# Surrogate-model predictions for real and hypothetical materials

| Formula | Space group | Case | Theory | Result |
|---|---|---|---|---|
| HfO5Se | P-1 | - | ML-r2SCAN shifted to the HSE06 gap | Δn(589 nm) 0.114 |
| SrMg3HfN4 | I41/a | - | ML-r2SCAN shifted to the HSE06 gap | direct optical absorption onset E_onset at 10 μm⁻¹ 4.18 eV |
| F4Mn3O2 | P42/mmc | - | ML-r2SCAN+U | valence-band separation Ev1 − Ev2 within the VBM spin channel 0.006 eV |
| rhombohedral FOPr | - | absolute temperature 300 K | ML-r²SCAN | volumetric heat capacity at constant volume 2.34 MJ/(m³ K) |
| H10LaPt3Rb6Te | P-1 | - | ML-r2SCAN + SOC | valence-band spin splitting 0.00 meV |
| Ag3Ga24MgNi8 | R3 | - | ML-r²SCAN | real dielectric function ε1(633 nm) -7.3 |
| Co2NiGaN | P4/mmm | - | ML-r²SCAN | real dielectric function ε1(633 nm) 5.1 |
| Ag3W5 | Im-3m | - | ML-r²SCAN | cohesive energy of the solid 5.70 eV/atom |
| ordered NaBr0.2I0.8 | R-3m | - | ML-r2SCAN + SOC | r2SCAN gap with SOC 4.10 eV |
| CuO4PtZn | Imma | absolute temperature 300 K | ML-r²SCAN | median MFP of heat-carrying phonons 174 nm |
| Bi4Sr3Ta2 | P21/m | - | ML-r2SCAN+rVV10 | ε2 at 0.5 eV excluding the intraband (Drude) term 14.3 |
| Sr24Ge7SiO40 | Pm-3m | - | ML-r²SCAN | vibrational free energy F_vib at T = 100 K 53.6 meV/atom |
| Ca5Y4Zn2 | P2/m | - | ML-r²SCAN | DOS(EF) 0.91 per eV per atom |
| Br4Hg7Se6 | P-1 | - | ML-r2SCAN shifted to the HSE06 gap | direct optical absorption onset E_onset at 1 μm⁻¹ 2.46 eV |
| Rb3AgSi4 | Pmmn | - | ML-r²SCAN | zero-point energy 29.3 meV/atom |
| Ge3HfLa2Sn4 | P-4m2 | - | ML-r²SCAN | stiffness coefficient c44 27.8 GPa |